Machine-learning estimates, not calculations

tetragonal tin(100)/L12-ordered CuAu<sub>3</sub>(110) stack by surrogate r2SCAN+rVV10 -> work of separation 1.89 J/m²
Fm-3m Co2FeAl(110) on I4/mmm In(101) by surrogate r2SCAN+rVV10 -> work of separation 2.16 J/m²
lanthanum(001)–hafnium monosilicide (111) interface by surrogate r2SCAN+rVV10 (remark: this method has passed no lab check, and failed one on pairs that react) -> work of separation 2.35 J/m²
sodalite-type tetracalcium trialuminate (100)/rhombohedral Ca<sub>2</sub>PI(10-14) stack by surrogate r2SCAN+rVV10 -> work of separation 1.18 J/m²